Cu [Fm-3m], dilute Ag solute / ML-r2SCAN meta-GGA / dissolution energy from the elemental solute: 0.6 eV
Ba2Cu2Zn3 [C2/m], copper–barium anti-site defect pair, charge: 0 / ML-r2SCAN meta-GGA / formation energy of a pair of neighbouring anti-site defects: 2.3 eV
Ir2P on c-BN(110) / ML-r2SCAN with HSE06 band edges (remark: this method failed a lab check) / φBn: 3.1 eV
In0.3125Ga0.6875N/ZnO heterojunction (substrate: ZnO(0001)) / ML-HSE06 + spin-orbit coupling (remark: this method failed a lab check) / valence band lineup (In0.3125Ga0.6875N measured from ZnO): 0.2 eV
In0.0625Al0.9375As0.5P0.5/In0.9375Ga0.0625P on GaAs0.625P0.375(110) / ML-HSE06 + spin-orbit coupling (remark: this method failed a lab check) / conduction band lineup (In0.9375Ga0.0625P measured from In0.0625Al0.9375As0.5P0.5): -0.1 eV
a-Mo–Sb–Te (16 at.% Mo, 13 at.% Sb and 71 at.% Te) / ML-r2SCAN meta-GGA (remark: a learned potential made the glass) / ε(0): 30
B2CsO5TlZn [P1] / ML-HSE06 hybrid DFT / estimated energy gap: 4.7 eV
Co3P2Pr [Pmmn] / ML-r2SCAN meta-GGA / modulus of rigidity (G): 90 GPa
Pd2Rb2Se4U [P21] / ML-HSE06 hybrid DFT / estimated energy gap: 0.9 eV
C16H16O5 [P21] / ML-r2SCAN meta-GGA / electronic part of the relative permittivity at the r²SCAN level: 2.8
O8PoSr5Zn [P42mc] / ML-TASK / estimated energy gap: 1.9 eV
Al3AsGaSb3 [Pmn21] / ML-r2SCAN+rVV10 (remark: without LO-TO splitting) / maximum zone-center phonon frequency (no LO-TO splitting): 352 1/cm
amorphous PYO4 on 4H-SiC / ML-r2SCAN with hybrid band edges (remark: a learned potential made the glass; this method failed a lab check) / conduction band lineup (PYO4 measured from 4H-SiC): 2.6 eV
O4SV [I41md] / ML-r2SCAN+U, with HSE06's ε∞ / static dielectric constant κ: 11
AlCo2Mg2S6Ta [P31m], neutral missing aluminum atom, Al-rich / ML-r2SCAN+rVV10 / formation energy: 2.6 eV
FeGaMnO5 [Pbam] / ML-r2SCAN+U / estimated energy gap: 1.5 eV